Machine-learning estimates, not calculations

c-Si, (Sn_Si–La_Si) defect complex / surrogate HSE / binding energy (positive if they attract) (Fermi level at mid-gap) 0.23 eV
low quartz (O2Si), (F_i–Be_Si) defect complex / ML-predicted HSE / binding energy (positive if they attract) (Fermi level at the conduction band's bottom) -1.7 eV
beta-Ga2O3, (O_i–Mo_Ga) defect complex / ML-predicted HSE / binding energy (positive if they attract) (Mo_Ga(+2) + O_i(+1) → Mo_Ga–O_i(+3)) -0.04 eV
monoclinic HfO2, (P_Hf–Fe_Hf) defect complex / ML-predicted HSE / binding energy (positive if they attract) (between neutral defects) 3.58 eV
m-O2Zr, (K_i–F_O) defect complex / ML-predicted HSE / binding energy (positive if they attract) (F_O(+1) + K_i(+1) → F_O–K_i(+2)) -0.11 eV
GaInO4Zn [P2/m, #10], (Zr_Ga–Sn_In) defect complex, compositionally ordered alloy / surrogate HSE / binding energy (positive if they attract) (Sn_In(+1) + Zr_Ga(+1) → Sn_In–Zr_Ga(+2)) -0.23 eV
zinc blende AsGa [F-43m, #216], (Ti_Ga–Sb_Ga) defect complex / ML-estimated HSE / binding energy (positive if they attract) (Sb_Ga(+2) + Ti_Ga(0) + e⁻ → Sb_Ga–Ti_Ga(+1)) 0.12 eV
β-N4Si3, (v_Si–Sc_Si) defect complex / estimated HSE / binding energy (positive if they attract) (Sc_Si(-1) + v_Si(-4) → Sc_Si–v_Si(-5)) -1.27 eV
CuAu-type In0.5Ga0.5As, (Ni_i–Zn_Ga) defect complex, compositionally ordered alloy / ML-estimated HSE / binding energy (positive if they attract) (Fermi level at the conduction band's bottom) 0.19 eV
ordered Hf0.5Zr0.5O2 [Pc, #7], (Re_Zr–La_Zr) defect complex, compositionally ordered alloy / ML-estimated HSE / binding energy (positive if they attract) (La_Zr(-1) + Re_Zr(-1) → La_Zr–Re_Zr(-2)) 0.06 eV
wurtzite OZn, (Li_i–As_O) defect complex / ML-HSE / binding energy (positive if they attract) (As_O(+1) + Li_i(+1) → As_O–Li_i(+2)) -0.08 eV
cubic CaF2, (Cl_i–Be_Ca) defect complex / surrogate HSE / binding energy (positive if they attract) (Be_Ca(0) + Cl_i(-1) → Be_Ca–Cl_i(-1)) 1.21 eV
cubic O3Y2, (Ge_Y–As_O) defect complex / estimated HSE / binding energy (positive if they attract) (As_O(-1) + Ge_Y(-1) → As_O–Ge_Y(-2)) 1.06 eV
sapphire (Al2O3), (Sn_Al–Mn_Al) defect complex / surrogate HSE / binding energy (positive if they attract) (between neutral defects) 3.13 eV
diamond-cubic Ge, (N_i–Bi_Ge) defect complex / estimated HSE / binding energy (positive if they attract) (between neutral defects) 0.95 eV
rutile SnO2 [P42/mnm], interstitial F next to interstitial Ni / ML-HSE / binding energy (positive if they attract) (F_i(-1) + Ni_i(+1) → F_i–Ni_i(0)) 0.77 eV